| Formula | Space group | System | Theory | Remark | Result |
|---|---|---|---|---|---|
| glassy Te0.86Ga0.08Ge0.04As0.02 | - | - | an ML model of a learned potential | - | density 5.6 g/cm³ |
| Gd5Si3 in contact with GaAs(110) | - | - | ML-DFT (r2SCAN) | - | interface energy -1.1 J/m² |
| Sr3In2P4 | C2/c | In on P's site | ML-r2SCAN with HSE06 band edges | further charges may be stable | transition level above valence band (0/-1) 0.8 eV |
| Ca3As2 | P-3m1 | at 300 K | ML-r2SCAN+rVV10 | - | isotopically pure lattice thermal conductivity 2.5 W/(m K) |
| ErGa2 in contact with AlAs(110) | - | - | ML-DFT (r2SCAN) | - | interface energy 0.4 J/m² |
| SrN2H6Cl2 | No. 12 | - | ML-r2SCAN+rVV10 | - | predicted band gap 5.4 eV |
| Pt3Sn(111) on a TiO2-ended cubic perovskite-structured BaTiO3(001) substrate | - | - | ML-r2SCAN+rVV10 | this method failed a lab check | work of separation 1.2 J/m² |
| Mo2W2Fe5B2 | No. 65 | - | ML-DFT (r2SCAN) | - | shear modulus 121 GPa |
| NiHfSi | No. 216 | Cu_{i} center | ML-r2SCAN with HSE06 band edges | further charges may be stable | transition level above valence band (+1/0) 0.7 eV |
| Al3Te2SeCl3 | No. 97 | - | ML-DFT (r2SCAN) | - | shear modulus 9 GPa |
| glassy Ge0.41S0.38Ga0.18As0.03 | - | - | ML-hybrid DFT (HSE06) | a learned potential made the glass | predicted gap without tail states 1.9 eV |
| Cd3(SeO3)2(SeO4) | P21 | - | ML-hybrid DFT (HSE06) | - | predicted band gap 4.8 eV |
| (-121) Bi2(N2O4)3·6H2O surface | No. 2 | from the bulk band edges | ML-r2SCAN+rVV10 | - | ionization potential 7.1 eV |
| GaAs channel with an a-La0.8Si0.2O1.6 dielectric | - | - | ML-r2SCAN with hybrid band edges | a learned potential made the glass; this method failed a lab check | electron barrier 2.3 eV |
| La4SrO7 | No. 31 | neutral V_{Sr} center, under strontium-rich conditions | ML-DFT (r2SCAN) | - | defect formation energy 7.9 eV |
| Rh(001) on Li-ended LiAlO2(101) (γ-LiAlO2 structure) | - | - | ML-r2SCAN+rVV10 with HSE06 band edges | - | electron barrier 2.8 eV |
| Y6IrCu5 | Cmmm | (100) surface | ML-DFT (r2SCAN) | - | work function 3.4 eV |
| AgPtBa | No. 187 | - | ML-DFT (r2SCAN) | - | resistivity at 300 K 14 μΩ cm |
| In0.1875Ga0.8125P/In0.5625Ga0.4375P interface on a (110) In0.25Ga0.75As substrate | - | - | ML-HSE06 + spin-orbit coupling | this method failed a lab check | electron barrier from the first layer into the second 0.0 eV |
| Sr0.5Ca0.5HfO3/NaNb0.75Sb0.25O3 interface on a (001) YAl0.25Lu0.75O3 substrate | - | - | an ML model of a dielectric-dependent hybrid + spin-orbit coupling | this method failed a lab check | electron barrier from the first layer into the second -2.7 eV |
| Rh4NbSc3MgCa | No. 2 | - | ML-DFT (r2SCAN) | - | bulk modulus 95 GPa |
| Bi(0001)/MoSi2N4 monolayer junction | - | - | ML-r2SCAN+rVV10 | - | unrelaxed work of separation 0.2 J/m² |
| GaAs0.4375Sb0.5625/In0.75Al0.25As0.125P0.875 on InP(001) | - | - | ML-HSE06 + spin-orbit coupling | this method failed a lab check | hole barrier from the first layer into the second 0.9 eV |
| KSr3Pb3Cl13 | R-3m | temperature: 300 | ML-DFT (r2SCAN) | - | mean lattice thermal conductivity with one isotope of each element at 300 K by the Boltzmann equation in r2SCAN 0.6 W/(m K) |
| Zn2OCN2 | No. 15 | - | ML-r2SCAN+rVV10 | - | mean electron mass 0.6 electron masses |
| In0.3125Al0.5625Ga0.125P/Si0.4375Ge0.5625 interface on a (110) GaAs substrate | - | - | ML-HSE06 + spin-orbit coupling | this method failed a lab check | electron barrier from the first layer into the second -0.2 eV |
| amorphous SiO2/HfO2 gate stack with 50% Eu–50% La oxide dipole layer | - | - | ML-DFT (r2SCAN) | a learned potential made the glass; this method failed a lab check; the HfO2 is largely crystalline | threshold shift -0.55 V |
| La3Cs3Bi4 | I-43d | interstitial Cs | ML-DD-RSH-CAM | further charges may be stable | transition level above valence band (+1/0) 1.0 eV |
| InP channel with an a-AlO1.29N0.14 dielectric | - | - | ML-r2SCAN with hybrid band edges | a learned potential made the glass; this method failed a lab check | electron barrier 2.7 eV |
| Mo2NCl7 | No. 2 | - | ML-r2SCAN+U+rVV10 and HSE06 | - | static permittivity 5.4 |
| YPt3(110)/FeSi(110) interface | - | - | ML-r2SCAN+rVV10 with HSE06 band edges | this method failed a lab check | electron barrier 0.9 eV |
| glassy Sb0.6Ge0.22Se0.18 | - | - | ML-hybrid DFT (HSE06) | a learned potential made the glass | predicted gap without tail states 1.2 eV |